These calculated values have been blurred a little, so none is exact.

Note that the approximate HSE migration barrier (within the (0 0 1) plane) for Al migration by the interstitial mechanism in BN (P63/mmc, hexagonal, charge +3) is about 1.2 eV.
Approximate r²SCAN | migration of the lithium interstitial in ZnSe (zinc(II) selenide) (q = +1) | migration barrier (in all three dimensions) | about 0.3 eV
Method: approximate r²SCAN; property: migration barrier (within the (0 0 1) plane); structure: Au migration by the interstitial mechanism in YOF (R-3m, rhombohedral, charge -1) (remark: In r2SCAN a form with the displaced host atom further from the guest, or the host further rearranged, lies up to 0.4 eV below the lowest compact form); value: about 0.5 eV.
Note that the approximate r²SCAN migration barrier (in all three dimensions) for the cobalt–vacancy pair moving on the nickel sublattice in fluorite-type nickel disilicide (remark: The final single points moved r2SCAN's barrier by +0.30 eV, so it depends on the k-points, or on which electronic state a run finds; In r2SCAN the search met a form with two or more host atoms on other elements' sites, 2.0 eV under the path's top; The r2SCAN search in 96 sites also met a path whose top is at only about 3.0 eV) is 4.46 eV.
With approximate r²SCAN, the migration barrier (in all three dimensions) for S migration by the vacancy mechanism in ZnSe (F-43m, zinc-blende, on Se's site, paired with a vacancy of Se, charge 0) is about 2.39 eV.
